This document contains no calculations or measurements, only machine-learned estimates of what each named method would give. Some random noise has been added.

If you need the interfacial segregation energy for substitutional Be on the Si site placed at the Sr (fcc)-on-Si(111) interface (remark: an idealized interface), ML-predicted r2SCAN gives -1.2 eV.
Density functional theory with ML-predicted r2SCAN puts the bulk-to-interface transfer energy (dopant energy at the best interface site minus that in the semiconductor) for the Pt_i defect at the interface that SiGe(001) forms with Pd2Ge (remark: an idealized interface) at about -1.43 eV.
The ML-predicted r2SCAN result for the segregation energy (final minus initial energy as the dopant leaves the semiconductor interior for the best interface site) of Ta at an interstitial site at the junction of TiRh3 and SiGe(110) (remark: an idealized interface) is -1.5 eV.
We report the ML-predicted r2SCAN segregation energy per atom (most stable interface position minus a position inside the semiconductor) for Pt (fcc) on Si(110) with Ga occupying one Si site at the interface (remark: an idealized interface) as about -0.6 eV.
The value we adopt for the ML-predicted r2SCAN interface segregation energy (referenced to the dopant inside the semiconductor, negative if the best interface site attracts it) of one Mg atom in place of a host Si atom at the interface of Si(111) with an overlayer of Ni3Ge (remark: an idealized interface) is -2.97 eV.
For the W interstitial at the interface that Si(001) forms with Ga (remark: an idealized interface), the dopant segregation energy (positive if the dopant prefers the semiconductor interior to every interface site) expected from ML-predicted r2SCAN is -1.7 eV.
The ML-predicted r2SCAN number for the minimum segregation energy (interface minus semiconductor interior, at the most favourable site) of one Ni atom in an interstitial position placed at the WSi2-on-SiGe(110) interface (remark: an idealized interface) is -1.4 eV.
The value we adopt for the ML-predicted r2SCAN bulk-to-interface transfer energy (dopant energy at the best interface site minus that in the semiconductor) of one Ti atom in an interstitial position located at the SiGe(001)/Pd boundary (remark: an idealized interface) is -1.7 eV.
The ML-predicted r2SCAN prediction for the interface segregation energy (referenced to the dopant inside the semiconductor, negative if the best interface site attracts it) of substitutional Al on the Ge site at the plane of contact between YSi and Ge(110) (remark: an idealized interface) is -0.4 eV.
For reference, the ML-predicted r2SCAN segregation energy per atom (most stable interface position minus a position inside the semiconductor) for one Pt atom in an interstitial position at the boundary between Ge(111) and a film of Hf5Ge3 (remark: an idealized interface) is -2.4 eV.
According to ML-predicted r2SCAN, the segregation energy (best interface site versus semiconductor bulk, negative values favour pile-up) for the RhSn2/Si(001) interface with a single Ga atom replacing Si (remark: an idealized interface) equals -0.9 eV.
In the case of substitutional Bi at the boundary between Ge(001) and a film of amorphous Zr0.8Sc0.2O1.9 (remark: an idealized interface; a learned potential made the glass), the segregation energy per dopant atom from ML-predicted r2SCAN is about -0.6 eV.
Entry for an interstitial Ti atom at the Si(001) face beneath a layer of Sb (remark: an idealized interface): ML-predicted r2SCAN interfacial segregation energy = -0.88 eV.
The entry for the Ge-on-Si substitution at the Si(110) face beneath a layer of Nb3Pt (remark: an idealized interface) records the ML-predicted r2SCAN best-site segregation energy (interface minus semiconductor interior) as -0.4 eV.
Checked the ML-predicted r2SCAN bulk-to-interface transfer energy (dopant energy at the best interface site minus that in the semiconductor) for In at a site normally held by Si at the BeAu (relaxed from COD 1510595)/Si(001) interface (remark: an idealized interface) and got -1.41 eV.
